Formula & Functional & Remark & ε(0) \\
\hline
amorphous Sn53Zn34La13 oxide & ML-r²SCAN & a learned potential made the glass & 15.9 \\
melt-quenched amorphous Zn$_{0.76}$Sn$_{0.14}$In$_{0.06}$Si$_{0.04}$O$_{1.21}$ & ML-r²SCAN & a learned potential made the glass & 13.2 \\
amorphous Hf82Ge11La7 oxide & ML-r²SCAN & a learned potential made the glass & 18.2 \\
melt-quenched amorphous silicon calcium yttrium oxynitride (Ca/(Si+Ca+Y) = 0.32, Y/(Si+Ca+Y) = 0.26, N/(N+O) = 0.47) & ML-r²SCAN & a learned potential made the glass & 13.6 \\
melt-quenched amorphous Ta$_{0.93}$Zr$_{0.07}$O$_{2.46}$ & ML-r²SCAN & a learned potential made the glass & 19.5 \\
melt-quenched amorphous Ti$_{0.64}$B$_{0.36}$O$_{1.82}$ & ML-r²SCAN & a learned potential made the glass & 17.1 \\
amorphous Sn72Mo16Ge12 oxide & ML-r²SCAN & a learned potential made the glass & 13.9 \\
amorphous Zn62Sn28Ga10 oxide & ML-r²SCAN & a learned potential made the glass & 13.9 \\
amorphous Al46Ni36Hf18 oxide & ML-r²SCAN & a learned potential made the glass & 12.0 \\
melt-quenched amorphous Al$_{0.68}$Ta$_{0.32}$O$_{1.82}$ & ML-r²SCAN & a learned potential made the glass & 11.4 \\
melt-quenched amorphous aluminum barium oxynitride (Ba/(Al+Ba) = 0.17, N/(N+O) = 0.5) & ML-r²SCAN & a learned potential made the glass & 10.8 \\
glassy SiO2-GeO2-Y2O3 (molar ratio 80:14.7:5.3) & ML-r²SCAN & a learned potential made the glass & 5.06 \\